Learned estimates of DFT results for real and hypothetical materials

[ML-DFT (r2SCAN)] monoclinic Ca1 Te4 Y2 (P2/m, #10): elastic shear modulus = 22.6 GPa
[ML-HSE06 with spin–orbit coupling] AlAs1−xSbx (x = 0.1875)/Zn0.8125Cd0.1875S0.75Te0.25 interface, strained to GaAs (001) (remark: this method failed a lab check): valence band offset (first layer relative to the second layer) = 0.68 eV
[ML-r2SCAN+rVV10] tetragonal Al2 Ge1 Te1(102) (I-42d, #122): surface energy = 0.82 J m⁻²
[ML-DFT (r2SCAN)] melt-quenched amorphous Fe52P31Hf17 (remark: a learned potential made the glass): energy of formation from the elements = -0.41 eV/atom
[ML-hybrid DFT (HSE06)] tetragonal Ca1 F2 Sb1 Sr1 (I4mm, #107): estimated band gap = 0.00 eV
[an ML model of a dielectric-dependent hybrid with spin–orbit coupling] La0.5Bi0.5YO3/LaSc0.75Lu0.25O3 on BaTiO3(001) (remark: this method failed a lab check): conduction band offset (second layer relative to the first layer) = 1.44 eV
[ML-DFT (r2SCAN)] hexagonal O12 W1 Y6(10-10) (P63, #173), from the bulk band edges: valence band maximum below the vacuum level = 6.17 eV
[ML-hybrid DFT (HSE06)] tetragonal Ag1 Ga1 Mg2 Te4 (I-42m, #121), point defect Cr_Ga (remark: further charges may be stable): (-/0) acceptor level above the valence band = 0.90 eV
[an ML model of the study of a defect (r2SCAN+rVV10, against HSE06's band edges)] cubic Pb1 Se1 (Fm-3m, #225), point defect H_i (remark: further charges may be stable): defect formation energy at mid-gap under the most favorable growth conditions = 1.72 eV
[ML-DFT (r2SCAN)] TaS2 on AlGaN2(000-1): interfacial energy = 0.98 J m⁻²
[ML-DFT (r2SCAN)] monoclinic Ga3 Sr3 Zn1(001) (C2/m, #12): adsorption energy E_ads of H at the r2SCAN level = -0.51 eV
[ML-r2SCAN+rVV10] glassy Si42C10N36H12 (density 2.283 g/cm³) (remark: a learned potential made the glass): energy of formation from the elements = -0.58 eV/atom